Output of a DFT surrogate for known or invented materials.

We ran an ML model of the study of a defect (r²SCAN, against HSE06's band edges) on Co_Ge in Ge in Fd3̄m (remark: further charges may be stable) and found that its defect formation energy (DFE) with EF at the center of the band gap, under defect-favoring growth conditions is 1.93 eV.
When Im-3m Fe(110) on P-4m2 InGaAs2(112) [zincblende (110)], fit 3 is calculated with ML-r²SCAN+rVV10 with HSE06 band edges (remark: this method failed a lab check), the Schottky barrier height for electrons is -0.16 eV.
When Zn5CoPt12Rh10 in P63/mmc is calculated with ML-DFT-r2SCAN, the bulk modulus B is 238 GPa.
When GaGeNb(21̄1̄1) in P3₂12 is calculated with ML-DFT-r2SCAN, the E_vac − EF is 4.28 eV.
We ran ML-DD-RSH-CAM on O vacancy in BaCrSnO4 in Cm (remark: further charges may be stable) and found that its (0/+) charge transition level above the VBM is 1.66 eV.
We ran ML-r²SCAN, quasi-harmonic to first order on Ba₈ORh₃ in R3̄m and found that its average linear CTE at 300 K (r2SCAN) is 16.1 10⁻⁶/K.
When Fe₂GeNi₂(0001) in R3̄m is calculated with ML-RPBE, the Ead of H using RPBE is -0.28 eV.
When the Bi(011̄2)/1L-GeS contact is calculated with ML-r²SCAN+rVV10, the work of adhesion W_adh for rigid separation is 0.41 J m-2.
When CFe₃Mn in Pm3̄m is calculated with ML-DFT-r2SCAN, the unscreened plasma frequency is 3.51 eV.
We ran ML-r²SCAN+U+rVV10 on Fr2WI6 in P2/c and found that its mh is 2.00 mₑ.
We ran ML-DFT-HSE06 on the (100) surface of LiTiO(NO4) in Pnma (from the bulk band edges) and found that its IP is 8.73 eV.
When CGa₂Y₆ in P2₁/c is calculated with ML-r²SCAN+rVV10, the unscreened plasma frequency is 1.32 eV.
When VRh8Pt2 in P-1 is calculated with ML-DFT-r2SCAN, the ΔHf is -0.16 eV atom⁻¹.
When Alᵢ in AlInO₃ in R3̄ (in the growth that favours it most) is calculated with ML-r²SCAN with HSE06 band edges (remark: further charges may be stable), the defect formation energy at mid-gap is 0.65 eV.
We ran ML-DFT-HSE06 on CrO₅Sn(001) in Pnma (from the bulk band edges) and found that its IP is 9.37 eV.
When O₁₀Ti₄Zr in P1̄ is calculated with ML-r²SCAN+rVV10, the bulk modulus B is 212 GPa.